Estimates, from a fitted model

For each compound: ML-estimated fundamental band gap [electron-volts]; ML-estimated formation enthalpy [eV/atom]; ML-estimated volume per atom [Å³]; ML-estimated total thermal conductivity [W/(m K)]
monoclinic Ho3Si2IO8 [C2/c, No. 15] | 5.25 -3.44 14.27 2.39
GaP0.99Bi0.01 | 2.20 -0.50 20.4 50.0
Ba3Sb2 | 0.81 -1.19 42.0 0.95
Y2Mn1.6Cr0.4O7 | 1.57 -2.91 11.70 2.95
Pb3P2O0.05S7.95 | 2.40 -0.49 23.9 0.71
Ca0.95TeSn0.05 | 3.26 -1.80 31.9 2.90
trigonal Rb2SnAs2Se6 [P-3, No. 147] | 1.43 -0.63 30.1 0.70
RbBaCO3F | 6.24 -2.63 17.73 1.17